- Mg8Ir2Ag (Cmmm): ML-r²SCAN total solar absorptance of an opaque surface 33.4 %
- ordered Cr₂AgAs₁.₅P₀.₅ (P3): ML-r2SCAN+rVV10 abs(P(E_F)) 6.5 %
- Ag₂CdGeTe₃S (Cm): ML-HSE magnetization M 0.000 μ_B/atom
- GaO₂ (P1̄): ML-r2SCAN and r2SCAN+rVV10 electronic zero-frequency reflectivity R(0) 0.090